Surrogate-model predictions

formula	space group	case	theory	remark	result
wurtzite ZnO	P63mc	Fe_Zn substitution next to a lithium atom at an interstitial site	surrogate HSE06	shallow levels aren't counted	+2/+1 ionization level above the VBM 1.17 eV
wurtzite BeO	-	Ag_Be-O_i pair	ML-predicted HSE06	shallow levels aren't counted	0/-1 ionization level above the VBM 2.75 eV
α-Al2O3	R-3c	interstitial Ni next to interstitial O	ML-estimated HSE06	shallow levels aren't counted	transition level for +1/0 relative to the VBM 3.4 eV
cubic diamond (C)	-	extra Co atom between lattice sites next to a vacancy left by a missing C atom	ML-predicted HSE06	shallow levels aren't counted	transition level above valence band (0/-1) 2.47 eV
bixbyite In2O3	-	nearest-neighbor pair of a vacant In site and Zn at an In site	ML-estimated HSE06	shallow levels aren't counted	ε(+2/+1) referenced to the valence band edge 0.48 eV
rutile SnO2	-	Ca substituting for Sn adjacent to In at a site normally held by Sn	estimated HSE06	shallow levels aren't counted	transition level above valence band (-1/-2) 1.44 eV
bixbyite Y2O3	-	complex of the W-on-Y substitution and W on the Y sublattice at nearest-neighbour separation	estimated HSE06	shallow levels aren't counted	(+1/0) level measured from the valence band maximum 4.25 eV
InGaZnO4	P2/m	Be on Zn's site next to La on Ga's site, an ordered alloy	ML-HSE06	shallow levels aren't counted	ε(+1/0) − E_V 0.55 eV
rutile TiO2	P42/mnm	S in place of one O atom next to a missing O atom	estimated HSE06	shallow levels aren't counted	energy of the +4/+2 transition above the valence band top 1.51 eV
β-Ga2O3	C2/m	Mo substituting for Ga paired with a H_i interstitial	ML-HSE06	shallow levels aren't counted	transition level above valence band (+3/+2) 1.67 eV
HfZrO4	Pc	substitutional La on the Zr site next to Ca substituting for Zr, an ordered alloy	surrogate HSE06	shallow levels aren't counted	energy of the +2/+1 transition above the valence band top 0.38 eV
4H-SiC	P63mc	Be at a Si site next to an extra, interstitial N atom	ML-HSE06	shallow levels aren't counted	thermodynamic charge transition level (0/-1) from the valence band 1.41 eV
zinc-blende GaAs	-	complex of Se substituting for As and F at a site normally held by As at nearest-neighbour separation	ML-estimated HSE06	shallow levels aren't counted	+1/-1 level relative to the VBM 1.03 eV
monoclinic ZrO2	P21/c	carbon replacing an oxygen atom paired with oxygen on the zirconium site	ML-estimated HSE06	shallow levels aren't counted	-2/-4 level relative to the VBM 4.02 eV
bulk 2H-WSe2	-	Si on the W sublattice and the S-on-Se substitution on neighbouring sites	estimated HSE06	shallow levels aren't counted	-1/-2 ionization level above the VBM 0.78 eV
SiGe, ordered as zinc blende (the real alloy is random)	-	As at a Ge site next to a P atom occupying a Si site	ML-HSE06	shallow levels aren't counted	location of ε(+1/0) above the valence band edge 0.61 eV
beta-Si3N4	P63/m	C_N-Zr_Si pair	ML-HSE06	shallow levels aren't counted	E(0/-1) − E_VBM 1.87 eV
wurtzite AlN	-	Ag on Al's site next to Mn on Al's site	surrogate HSE06	shallow levels aren't counted	thermodynamic +1/0 level above the valence band 1 eV
germanium	-	1NN complex of As substituting for Ge with a single K atom replacing Ge	ML-estimated HSE06	shallow levels aren't counted	location of ε(+1/0) above the valence band edge 0.06 eV
molybdenite (MoS2)	P63/mmc	nearest-neighbor pair of an extra, interstitial C atom and Li on the Mo site	ML-predicted HSE06	shallow levels aren't counted	energy of the 0/-1 transition above the valence band top 0.52 eV
cubic CdTe	-	complex of one Ni atom in an interstitial position and an extra H atom between lattice sites at nearest-neighbour separation	ML-estimated HSE06	shallow levels aren't counted	+1/-1 charge-state transition energy above the VBM 1.29 eV
2H-WS2	P63/mmc	Ta_W substitutional defect immediately neighbouring the Zn-on-W substitution	surrogate HSE06	shallow levels aren't counted	transition level above valence band (-1/-2) 0.85 eV
polar orthorhombic HfO2	-	complex of a Mn atom occupying a Hf site and substitutional P on the Hf sublattice	ML-HSE06	shallow levels aren't counted	E(-4/-6) − E_VBM 5.51 eV
tetragonal SrTiO3	I4/mcm	nearest-neighbor pair of substitutional O on the Ti sublattice and Mo substituting for Sr	surrogate HSE06	shallow levels aren't counted	(0/-1) level measured from the valence band maximum 2.79 eV
zircon-type HfSiO4	-	complex of S replacing an O atom and Zn in place of one Hf atom	surrogate HSE06	shallow levels aren't counted	+4/+2 thermodynamic level (from VBM) 0.6 eV
rock-salt MgO	-	Al substituting for Mg as a nearest neighbour of the Sn-on-Mg substitution	estimated HSE06	shallow levels aren't counted	energy of the +3/+1 transition above the valence band top 4.12 eV
wurtzite GaN	-	single K interstitial and one F atom in place of a host N atom side by side	ML-predicted HSE06	shallow levels aren't counted	transition level above valence band (+3/+1) 1.99 eV
α-quartz SiO2	-	Mg_Si-Cu_i pair	estimated HSE06	shallow levels aren't counted	ε(+1/0) − E_V 2.43 eV
zinc-blende InP	F-43m	single H interstitial and interstitial Cu side by side	ML-predicted HSE06	shallow levels aren't counted	+2/0 level relative to the VBM 0.8 eV
CaF2	Fm-3m	Mo on the Ca site next to a Ca vacancy	ML-HSE06	shallow levels aren't counted	location of ε(-1/-2) above the valence band edge 6.96 eV
zinc-blende GaP	F-43m	Al_Ga-F_P complex	estimated HSE06	shallow levels aren't counted	+1/0 thermodynamic level (from VBM) 1 eV
CuAu-I ordered InGaAs2	P-4m2	complex of substitutional La on the In sublattice and Na at a Ga site, an ordered alloy	estimated HSE06	shallow levels aren't counted	thermodynamic charge transition level (-1/-2) from the valence band 0.28 eV